Surrogate-model predictions for possibly hypothetical materials (not simulated directly).

When a-Ta₁₉.₂Si₆.₈Bi₅O₆₉ is calculated with ML-r2SCAN+rVV10 (remark: a learned potential made the glass), the formation energy is -2.82 eV/atom.
When a-Hf–Si–Zr–O–N (28.2 at.% Hf, 3.9 at.% Si, 3.6 at.% Zr, 50.2 at.% O and 14.1 at.% N) is calculated with ML-r2SCAN+rVV10 (remark: a learned potential made the glass), the formation energy is -3.16 eV/atom.
When amorphous Ge9Se45Te46 is calculated with ML-r2SCAN+rVV10 (remark: a learned potential made the glass), the formation energy is 0.04 eV/atom.
We ran ML-r2SCAN+rVV10 on amorphous Sb18Sn82 (remark: a learned potential made the glass) and found that its formation energy is 0.12 eV/atom.
When a-GaGeSe (atomic ratio Ga:Ge:Se = 19:35:46) is calculated with ML-r2SCAN+rVV10 (remark: a learned potential made the glass), the formation energy is -0.26 eV/atom.
We ran ML-r2SCAN+rVV10 on a-Hf₁₅.₆Si₁₄.₉B₃.₄O₆₆.₁ (remark: a learned potential made the glass) and found that its formation energy is -3.23 eV/atom.
We ran ML-r2SCAN+rVV10 on a-SbSeS (atomic ratio Sb:Se:S = 64:24:12) (remark: a learned potential made the glass) and found that its formation energy is -0.04 eV/atom.
We ran ML-r2SCAN+rVV10 on amorphous Y48B38Al8Ti6 oxide (remark: a learned potential made the glass) and found that its formation energy is -3.35 eV/atom.